Approximate values from a learned model (not simulated directly).

Calculations on R-3c RhF3(01-12) on I-42d CuInS2(101) with ML-r²SCAN+rVV10 with HSE06 band edges yield a valence offset (film less substrate) of -1.07 eV.
With ML-r2SCAN meta-GGA, we obtain for Na4GaLuTa2O10 (space group Pmc21) an estimated band gap of 3.08 eV.
Calculations on Ba2CoSnO6 (space group P1) with ML-r²SCAN+rVV10, without spin-orbit coupling, averaged at 300 K, over all directions yield a mean hole mass of 4.3 mₑ.
Calculations on Ca solute in Cu at 650 K with ML-r2SCAN meta-GGA yield a free energy of segregation to grain boundaries of -1.36 eV.
Calculations on glassy (ZnO)₀.₆₇(In₂O₃)₀.₁₃₆(SnO₂)₀.₁₉₃ with ML-r²SCAN+rVV10 (remark: a learned potential made the glass) yield a formation energy of -1.65 eV/atom.
With an ML model of a dielectric-dependent hybrid + spin-orbit coupling, we obtain for a KNbO₃/BiInO₃ heterostructure, pseudomorphic on K₀.₅Ag₀.₅NbO₃(001) (remark: this method failed a lab check) a hole barrier from the first layer into the second of -0.72 eV.
With ML-r2SCAN meta-GGA, we obtain for HgSiSe₃ (space group C222₁, #20) an electron effective mass of 0.213 electron masses.
Calculations on a Ta₂Co/GaAs(100) stack with ML-r2SCAN meta-GGA yield an interface energy of 0.86 J/m².
With ML-HSE06 + spin-orbit coupling, we obtain for an InGaAs (50% In)/Al₀.₈₁₂₅Ga₀.₁₈₇₅As₀.₈₇₅P₀.₁₂₅ heterostructure, pseudomorphic on Ge(110) (remark: this method failed a lab check) an electron barrier from the first layer into the second of 0.45 eV.
Calculations on a (130) slab of VRhInO₆ (space group Cmcm, #63) with ML-DFT (PBEsol) yield a surface energy of 0.92 J/m².
With ML-r²SCAN+rVV10, we obtain for Ag₂CaSrSb₂ (space group P3̄m1, #164) a formation energy of -0.83 eV per atom.
With an ML model of a dielectric-dependent hybrid + spin-orbit coupling, we obtain for La0.5Y0.5Al0.5In0.5O3/PbZr0.25Ge0.75O3 on BaTiO3(001) (remark: this method failed a lab check) an electron barrier from the first layer into the second of -2.13 eV.
Calculations on the Nb(110)–Sc₂Si₂O₇(111) (thortveitite structure) interface with ML-r²SCAN+rVV10 with HSE06 band edges yield an electron barrier of 1.79 eV.
Calculations on β-In0.5Ga1.5O3/β-AlIn0.25Ga0.75O3 on β-In0.25Ga1.75O3(010) with an ML model of a dielectric-dependent hybrid + spin-orbit coupling (remark: this method failed a lab check) yield an electron barrier from the first layer into the second of 1.03 eV.
Calculations on the (0001) surface of Ti4RhC3 (space group P63/mmc) with ML-r2SCAN meta-GGA yield an adsorption energy of NH2 by r2SCAN of -2.15 eV.
With ML-HSE06 hybrid DFT, we obtain for GdNa₃Cl₆ (space group P2₁/c, #14) an electronic permittivity of 2.64.
Calculations on TaSi2 on Ge(110) with ML-r2SCAN meta-GGA yield an interface energy of 1.51 J/m².
Calculations on P42/mcm AgTaF6(001) on I41/amd TaBO4(100) with ML-r²SCAN+rVV10 (remark: this method failed a lab check) yield a work of separation of 0.75 J/m².
Calculations on CaGeWO₆ (space group P3̄1c, #163) with ML-r2SCAN meta-GGA yield a mean linear thermal expansion at 300 K of 8.1 ppm/K.
With ML-r2SCAN meta-GGA, we obtain for a (115) slab of Ni₃Cs₂S₄ (space group Fmmm, #69) an ionization energy of 3.53 eV.
With ML-r²SCAN+rVV10, we obtain for CaS(100)/SnS₂(0001) (remark: this method failed a lab check) a work of separation of 0.29 J/m².
Calculations on Al₀.₈Y₀.₂O₁.₂₉N₀.₁₄/4H-SiC with ML-r²SCAN with hybrid band edges (remark: a learned potential made the glass; this method failed a lab check) yield an electron barrier of 0.79 eV.
Calculations on Ga₃MgSiAs₁₃ (space group P1, #1) with ML-r²SCAN+rVV10 yield a mean linear thermal expansion at 300 K of 6.2 ppm/K.
Calculations on RbBaPbF5 (space group Cc) with ML-r²SCAN+U and HSE06 yield a static dielectric constant of 11.1.
With ML-r²SCAN+rVV10, we obtain for Pt(111)/BaGeF₆(112̄0) (remark: this method failed a lab check) a work of separation of 0.37 J/m².
Calculations on Li11InMo6O24 (space group P1) with ML-HSE06 hybrid DFT yield a formation energy of -2.10 eV per atom.
With ML-HSE06 + spin-orbit coupling, we obtain for an InAlAs (25% In)/AlAs heterostructure, pseudomorphic on Al₀.₇₅Ga₀.₂₅As(001) (remark: this method failed a lab check) an electron barrier from the first layer into the second of -0.08 eV.
With ML-r2SCAN meta-GGA, we obtain for silver diboride (AgB₂) (space group P6₃/mmc, #194) a phonon-limited resistivity at 300 K of 8.0 μΩ cm.
With ML-r²SCAN+rVV10, we obtain for CuLaBaTe₃ (space group Cmcm, #63) an electron effective mass of 0.56 electron masses.
With ML-HSE06 + spin-orbit coupling, we obtain for an In₀.₁₈₇₅Al₀.₀₆₂₅Ga₀.₇₅As/Zn₀.₃₁₂₅Cd₀.₂₅Mg₀.₄₃₇₅S heterostructure, pseudomorphic on GaAs(001) (remark: this method failed a lab check) an electron barrier from the first layer into the second of 0.23 eV.
With ML-r²SCAN+rVV10 with HSE06 band edges, we obtain for Ti(101̄0) on a GaO₂H(100) substrate (remark: this method failed a lab check) an electron barrier of 0.68 eV.
With ML-r2SCAN meta-GGA, we obtain for ZnNi₁₄W (space group P3̄, #147) a bulk modulus of 220 GPa.